Learned estimates of DFT results for materials that may not exist (not first-principles results).

Cu3Au2Zn3 [Pmmm] | ML-r2SCAN | Drude plasma energy ħΩ_p 8.35 eV
Sr12As5Te2 [C2/m] | ML-r2SCAN+rVV10 | Drude plasma energy ħΩ_p 0.83 eV
SrScPt2Zn2 [P-3m1] | ML-r2SCAN | Drude plasma energy ħΩ_p 4.64 eV
Pr2AlGe [P2_1/m] | ML-r2SCAN | Drude plasma energy ħΩ_p 2.59 eV
MgMn5SiNi2Pt9 [P4/mmm] | ML-r2SCAN | Drude plasma energy ħΩ_p 3.88 eV
LaCu4Au2 [I4/mmm] | ML-r2SCAN | Drude plasma energy ħΩ_p 4.76 eV
ScZr3Zn4 [Pmmm] | ML-r2SCAN | Drude plasma energy ħΩ_p 2.62 eV
Ba12Sr9Ca4Mg2 [P4mm] | ML-r2SCAN | Drude plasma energy ħΩ_p 1.46 eV
Ba3Ir7O18 [R-3m] | ML-r2SCAN | Drude plasma energy ħΩ_p 0.83 eV
Y6Hf2Mg6Sc5Ga6 [C2/m] | ML-r2SCAN | Drude plasma energy ħΩ_p 1.62 eV
Ta2RuB2 [P4/mnc] | ML-r2SCAN | Drude plasma energy ħΩ_p 3.27 eV
HfTi2Se6 [P-31m] | ML-r2SCAN+rVV10 | Drude plasma energy ħΩ_p 0.79 eV
La2Mg6Zr [P6/mmm] | ML-r2SCAN | Drude plasma energy ħΩ_p 2.94 eV
Zr6In6Sb5Pd19 [Pc] | ML-r2SCAN | Drude plasma energy ħΩ_p 2.30 eV
YScSb2Zn2 [P-3m1] | ML-r2SCAN | Drude plasma energy ħΩ_p 3.14 eV
V6GaAl2 [P-3m1] | ML-r2SCAN | Drude plasma energy ħΩ_p 1.88 eV